Surrogate-model predictions

monoclinic ZrO2, nearest-neighbor pair of a Cu_i interstitial and a Ti_Zr substitution by ML-predicted HSE06 (remark: shallow levels aren't counted) -> transition level above valence band (-1/-2) 4.96 eV
α-quartz SiO2, nearest-neighbour configuration of substitutional P on the O site and Zn at a site normally held by Si by ML-predicted HSE06 -> neutral-state association energy 5.39 eV